The (311) surface of MoPd3Pt3 [Imm2] was studied in ML-r²SCAN, where its work function equals 5.17 eV. Within ML-GGA-PBEsol, Fe7Sb [I4/mmm] is found to have a bulk resistivity at room temperature of 30.7 micro-ohm cm. Within ML-r²SCAN, a stack with a mixed oxide of niobium (50%) and strontium (50%) between amorphous SiO2 and amorphous HfO2 (remark: a learned potential made the glass; this method failed a lab check; the HfO2 is largely crystalline) is found to have a ΔVT of -0.678 V. Within ML-r2SCAN+rVV10, the SO2(301) surface [P2_12_12_1] (from the bulk band edges) is found to have an IP of 7.96 eV. Within ML-r2SCAN+U, Co8O16TeAs2 [Cmce] is found to have an elastic shear modulus of 60 GPa. Within ML-r2SCAN with HSE06 band edges, an Ag vacancy in InZnAgTe3 [Cm] (growth conditions giving the lowest defect formation energy) (remark: further charges may be stable) is found to have a defect formation energy E^f for a mid-gap Fermi level of 0.02 eV. Within ML-r²SCAN, GaKSiO4 [P31c] is found to have a hole effective mass mp* of 3.7 m_0. Within ML-r2SCAN+rVV10, Zn3TeS2 [Fdd2] (absolute temperature 300 K) is found to have a lattice thermal conductivity κl in the absence of isotopic disorder of 11.2 W/(m K). Mg migration by the vacancy mechanism in MgGa2O4 [Fd-3m] (charge: 2, path: the easiest) was studied in ML-r2SCAN on a learned potential's paths, where its migration energy ΔEm equals 0.77 eV. amorphous Al75Ba17Lu8 oxynitride with 31% N was studied in ML-r2SCAN with HSE06's shift (remark: a learned potential made the glass; this method failed a lab check), where its estimated band gap energy by the Tauc method equals 4.17 eV. Ag6NiTi [P4/mmm] was studied in ML-r²SCAN, where its plasma frequency equals 3.75 eV. Within ML-RPBE, the (111) surface of CrMnSi4 [Cmmm] is found to have a ΔE_C (RPBE) of 2.30 eV. Within ML-r²SCAN, largely disordered Zr3Cr on amorphous Al2O3 (remark: a learned potential made the glass; this method failed a lab check) is found to have a gate electrode EWF of 3.59 eV. Within ML-r2SCAN+U, CdVF4 [Cmmm] (remark: without LO-TO splitting) is found to have an ω_max(Γ) of 484 cm⁻¹. monolayer ZrS3/NiSi2 (110) was studied in ML-r2SCAN+rVV10 with HSE06 band edges (remark: this method failed a lab check), where its ΦBn equals 0.10 eV. amorphous Ti1O1.22N0.52 on SiGe was studied in ML-r2SCAN with hybrid band edges (remark: a learned potential made the glass; this method failed a lab check), where its CBO (Ti1O1.22N0.52 relative to SiGe) equals 0.17 eV.